Output of a DFT surrogate for materials that may not exist (not calculations)

InGaAs (In fraction 0.75)/GaAsSb (Sb fraction 0.75) heterojunction on a (110) InP substrate; ML-HSE06 + spin-orbit coupling (remark: this method failed a lab check); conduction band offset ΔE<sub>c</sub> (positive if lower in In<sub>0.75</sub>Ga<sub>0.25</sub>As): 0.72 eV
InAs<sub>0.375</sub>P<sub>0.5625</sub>Sb<sub>0.0625</sub>/In<sub>0.25</sub>Al<sub>0.75</sub>As<sub>0.4375</sub>Sb<sub>0.5625</sub> heterojunction on a (001) AlP<sub>0.3125</sub>Sb<sub>0.6875</sub> substrate; ML-HSE06 + spin-orbit coupling (remark: this method failed a lab check); conduction band offset ΔE<sub>c</sub> (positive if lower in InAs<sub>0.375</sub>P<sub>0.5625</sub>Sb<sub>0.0625</sub>): 0.98 eV
Al<sub>0.0625</sub>Ga<sub>0.9375</sub>As<sub>0.125</sub>Sb<sub>0.875</sub>/In<sub>0.5625</sub>Ga<sub>0.4375</sub>As<sub>0.75</sub>Sb<sub>0.25</sub> heterojunction on a (001) GaSb substrate; ML-HSE06 + spin-orbit coupling (remark: this method failed a lab check); conduction band offset ΔE<sub>c</sub> (positive if lower in Al<sub>0.0625</sub>Ga<sub>0.9375</sub>As<sub>0.125</sub>Sb<sub>0.875</sub>): -0.61 eV
InGaP (In fraction 0.4375)/HgMgS (Hg fraction 0.0625) heterojunction on a (001) GaAs substrate; ML-HSE06 + spin-orbit coupling (remark: this method failed a lab check); conduction band offset ΔE<sub>c</sub> (positive if lower in In<sub>0.4375</sub>Ga<sub>0.5625</sub>P): 0.07 eV
Al0.5625Ga0.4375Sb/Al0.25Ga0.75As on InP(001); ML-HSE06 + spin-orbit coupling (remark: this method failed a lab check); conduction band offset ΔE<sub>c</sub> (positive if lower in Al<sub>0.5625</sub>Ga<sub>0.4375</sub>Sb): -0.46 eV
MgS/In<sub>0.375</sub>Al<sub>0.625</sub>As<sub>0.875</sub>Sb<sub>0.125</sub> heterojunction on a (001) InP substrate; ML-HSE06 + spin-orbit coupling (remark: this method failed a lab check); conduction band offset ΔE<sub>c</sub> (positive if lower in MgS): -0.40 eV
GaSb/In0.125Al0.875P0.1875Sb0.8125 on InP(110); ML-HSE06 + spin-orbit coupling (remark: this method failed a lab check); conduction band offset ΔE<sub>c</sub> (positive if lower in GaSb): -0.05 eV
MgZnO (Mg fraction 0.3125)/MgZnO (Mg fraction 0.375) heterojunction on a (0001) Mg<sub>0.1875</sub>Cd<sub>0.8125</sub>O substrate; ML-HSE06 + spin-orbit coupling (remark: this method failed a lab check); conduction band offset ΔE<sub>c</sub> (positive if lower in Mg<sub>0.3125</sub>Zn<sub>0.6875</sub>O): 0.09 eV